glassy Ga<sub>2</sub>O<sub>3</sub>–ZnO (49.3 mol% Ga<sub>2</sub>O<sub>3</sub>, 50.7 mol% ZnO) was studied in ML-r2SCAN+rVV10 (remark: a learned potential made the glass), where its ΔE<sub>f</sub> equals -1.9 eV per atom.
amorphous ZrO<sub>2</sub> covered by ReTi was studied in ML-r²SCAN (remark: a learned potential made the glass; this method failed a lab check), where its effective work function of the metal on the dielectric equals 3.8 eV.
Within ML-r²SCAN, orthorhombic Zr<sub>5</sub>U<sub>4</sub>AgS<sub>16</sub> (Pmc2<sub>1</sub>, orthorhombic) is found to have a bulk modulus K of 69 GPa.
rhombohedral ZnInAlO<sub>4</sub> (R3m, rhombohedral) was studied in ML-r2SCANh (remark: without LO-TO splitting), where its ω<sub>max</sub>(Γ) equals 722 1/cm.
Within ML-HSE, triclinic Li<sub>3</sub>FeAg<sub>3</sub>SnF<sub>13</sub> (P-1, triclinic) is found to have an estimated energy band gap of 3.3 eV.
an amorphous Sm<sub>0.7</sub>Pr<sub>0.3</sub>O<sub>1.5</sub>/GaN stack was studied in ML-r2SCAN with hybrid band edges (remark: a learned potential made the glass; this method failed a lab check; 4f levels left out), where its conduction-edge offset (Sm<sub>0.7</sub>Pr<sub>0.3</sub>O<sub>1.5</sub> relative to GaN) equals 1.3 eV.
Ni3RhGe8 (Pm-3m) was studied in ML-r²SCAN, where its formation energy from the elements equals -0.2 eV per atom.
Within an ML model of the study of a defect (r2SCAN, against HSE06's band edges, with one trapped carrier's self-interaction removed), H in an interstitial position (H<sub>i</sub>) in cubic Sc<sub>2</sub>Si<sub>2</sub>O<sub>7</sub> (scandium disilicate) (Fd-3m, cubic) (remark: further charges may be stable) is found to have a defect formation energy at mid-gap under the most favorable growth conditions of 1.8 eV.
monoclinic Li<sub>2</sub>LaYS<sub>4</sub> (P2/m, monoclinic) was studied in ML-HSE, where its estimated energy band gap equals 2.7 eV.
hexagonal Ti<sub>6</sub>ZrTe<sub>2</sub> (P-62m, hexagonal) was studied in ML-r²SCAN, where its modulus of elasticity in shear equals 46 GPa.
YTaO<sub>4</sub> (001) [P2/c] with a CuAlO<sub>2</sub> (10-10) [P6<sub>3</sub>/mmc] overlayer was studied in ML-r2SCAN+rVV10 with HSE06 band edges, where its valence band offset of CuAlO<sub>2</sub> with respect to YTaO<sub>4</sub> equals 2.5 eV.
orthorhombic Na<sub>2</sub>TiW<sub>3</sub>O<sub>12</sub> (I2<sub>1</sub>2<sub>1</sub>2<sub>1</sub>, orthorhombic) was studied in ML-r²SCAN, where its hole effective mass m<sub>p</sub>* equals 4 m0.
tetragonal Ni<sub>2</sub>Te<sub>8</sub>Au<sub>7</sub>Se<sub>4</sub> (P4<sub>1</sub>, tetragonal) was studied in ML-r²SCAN, where its resistivity ρ at 300 K equals 114 micro-ohm cm.
Within ML-r²SCAN, the (10-1) face of monoclinic Y<sub>4</sub>Co<sub>30</sub>Ni<sub>7</sub>IrPt<sub>2</sub> (Cc, monoclinic) is found to have an E<sub>vac</sub> − E<sub>F</sub> of 4.1 eV.
glassy SiO<sub>2</sub>-Y<sub>2</sub>O<sub>3</sub> (molar ratio 96.4:3.6) was studied in ML-r²SCAN (remark: a learned potential made the glass), where its estimated bandgap energy with band tails included equals 5.1 eV.
monoclinic AgSI<sub>7</sub> (Pc, monoclinic) was studied in ML-HSEsol, where its formation energy from the elements equals 0.0 eV per atom.
Within ML-HSE, tetragonal Tl<sub>2</sub>PtBrCl<sub>5</sub> (I4mm, tetragonal) is found to have an estimated energy band gap of 2.3 eV.
Within ML-r²SCAN, Co and Al on each other's sites in Sm5Al5Co3Pt2 (Pnma) (charge: 0) is found to have a ΔE for site exchange of a nearby atom pair of 0.9 eV.
P-3m1 CaZn2P2(0001) on P-62m CaP(10-10) was studied in ML-r2SCAN+rVV10 (remark: this method failed a lab check), where its separation work equals 1.3 J m-2.
amorphous Si70Y30 oxynitride with 51% N was studied in ML-r2SCAN+rVV10 (remark: a learned potential made the glass), where its Young's modulus equals 139 GPa.
Within ML-r2SCAN+rVV10 with HSE06 band edges, the Al (111) [Fm-3m]/Ba<sub>3</sub>As<sub>2</sub>O<sub>8</sub> (0001) [R-3m] interface (remark: this method failed a lab check) is found to have an n-type barrier height of 1.8 eV.
Within ML-r²SCAN, MgB<sub>2</sub> on a Si (110) substrate is found to have a specific interface energy γ<sub>i</sub> of 0.9 J m-2.
The (111) surface of EuSnAs2 (I4/mcm) was studied in ML-r2SCAN+rVV10, where its E<sub>vac</sub> − E<sub>F</sub> equals 3.9 eV.
Within ML-r2SCAN+rVV10, I4/mmm Cs2HgO2(001) on Fm-3m In(100) (remark: this method failed a lab check) is found to have a separation work of 0.2 J m-2.